# Approximate values from a learned model (not first-principles results)

crystal & functional & remark & work of separation [J/m²] \\
\hline
Ca(001)/ThO2(111) interface & ML-r2SCAN+rVV10 & this method failed a lab check & 0.70 \\
Sb(0001)/Sr-terminated SrHfO3(101) interface & ML-r2SCAN+rVV10 & this method failed a lab check & 0.37 \\
Sr(111)/YAlO3(010) interface & ML-r2SCAN+rVV10 & this method failed a lab check & 2.34 \\
Al3Sc(111)/W-terminated WC(0001) interface & ML-r2SCAN+rVV10 & this method failed a lab check & 3.96 \\
Mo(110) on Sr-ended SrHfO3(101) (orthorhombic perovskite structure) & ML-r2SCAN+rVV10 & this method failed a lab check & 1.15 \\
Pt(111)/ZnTiO3(10−14) interface & ML-r2SCAN+rVV10 & this method failed a lab check & 1.22 \\
CuZn(110) on SiO2(001) (α-cristobalite structure) & ML-r2SCAN+rVV10 & this method failed a lab check & 1.56 \\
Cd(0001) on MoB(112) (α-MoB structure) & ML-r2SCAN+rVV10 & this method failed a lab check & 1.83 \\
V(110)/BeO(10−10) interface & ML-r2SCAN+rVV10 & this method failed a lab check & 1.24 \\
CoAl(110)/KBr(001) interface & ML-r2SCAN+rVV10 & this method failed a lab check & 0.33 \\
Ir(001)/Mo5Si3(101) interface & ML-r2SCAN+rVV10 & this method failed a lab check & 5.47 \\
Pb(001) on Pd2Si(10−11) (Fe2P structure) & ML-r2SCAN+rVV10 & this method failed a lab check & 1.55 \\
Al(111)/Al-terminated Ti2AlN(0001) interface & ML-r2SCAN+rVV10 & this method failed a lab check & 2.15 \\
Cu(001)/LiF(110) interface & ML-r2SCAN+rVV10 & this method failed a lab check & 0.55 \\
La(111)/β-gallia-type Ga2O3(010) interface & ML-r2SCAN+rVV10 & this method failed a lab check & 3.09 \\
Ca(001)/TiSi(001) interface & ML-r2SCAN+rVV10 & this method failed a lab check & 1.61 \\